Machine-learning estimates, not calculations

At the ML-estimated r²SCAN+rVV10 level, Au(001) in contact with YOF(0001) (rhombohedral oxyfluoride structure) (remark: this method failed a lab check: a work of adhesion's change between two substrates) shows a work of separation of 0.47 J m⁻².